Machine-learning estimates, not calculations

* TiRe(110) on Co2MnGa(100): surrogate r2SCAN+rVV10 work of separation 5.3 J/m^2
* Pd(111) on PdF4(010): surrogate r2SCAN+rVV10 (remark: this method failed a lab check: work of separation) work of separation 2.1 J/m^2
* Bi(01-12) on LuPd(110): surrogate r2SCAN+rVV10 work of separation 1.7 J/m^2
* LaInO3(110) on ScAl3C3(0001): surrogate r2SCAN+rVV10 work of separation 2.6 J/m^2